Estimates for ideal, clean interfaces

NiAl(110) on ZrSiO4(101) (zircon structure) by ML-r²SCAN+rVV10 (remark: this method failed a lab check: a work of adhesion's change between two substrates) => ideal work of separation 1.1 J/m²
Zr (0001)/baddeleyite-structured HfO2 (111) interface by ML-r²SCAN+rVV10 (remark: this method failed a lab check: a work of adhesion's change between two substrates) => ideal work of separation 2.1 J/m²
RbHoS2 (11-20)/TmOI (001) interface by ML-r²SCAN+rVV10 => ideal work of separation 0.2 J/m²
FeNi3 (100)/Nb5Ge3 (110) interface by ML-r²SCAN+rVV10 => ideal work of separation 4.8 J/m²
W2B (211)/Ti3InN (100) interface by ML-r²SCAN+rVV10 => ideal work of separation 4.4 J/m²
SiS2 (010)/NdOBr (001) interface by ML-r²SCAN+rVV10 => ideal work of separation 0.3 J/m²
Cmce Ga(100) on P6/mmm HfB2(10-11) by ML-r²SCAN+rVV10 => ideal work of separation 2.4 J/m²
Sc (0001)/Ti-ended Ti3AlC2 (0001) interface by ML-r²SCAN+rVV10 (remark: this method has passed no lab check, and failed one on pairs that react) => ideal work of separation 3.1 J/m²
R-3 Y6WO12(10-11) on Pnnm CaCl2(010) by ML-r²SCAN+rVV10 => ideal work of separation 1 J/m²
Fm-3m Li2O(111) on Fm-3m Na2O(111) by ML-r²SCAN+rVV10 => ideal work of separation 0.6 J/m²
Dy (10-10)/ZrH2 (101) interface by ML-r²SCAN+rVV10 => ideal work of separation 2.1 J/m²
Pnnm CuSe2(101) on Pm-3m BaZrO3(110) by ML-r²SCAN+rVV10 (remark: this method failed a lab check: work of separation) => ideal work of separation 0.7 J/m²